Properties predicted by machine learning for possibly hypothetical materials (not first-principles results)

Formula & Space group & Functional & Remark & Result \\
\hline
Ba3PdAs2 & R-3m & ML-r2SCAN+D4 & - & isotopically pure average lattice thermal conductivity at 300 K (r2SCAN, BTE) 1.19 W/mK \\
FeRhCuGe(1 0 0) & F-43m, no. 216 & ML-DFT (r2SCAN) & - & surface formation energy 1.66 J m⁻² \\
InBi2O4Cl & P4/mmm, no. 123 & ML-DFT (r2SCAN) & - & high-frequency dielectric constant ε∞ (r2SCAN) 5.17 \\
Fd-3m PrMg2(100) on Fm-3m GeTe(110) & - & ML-r2SCAN+rVV10 & this method failed a lab check & work of separation 1.96 J m⁻² \\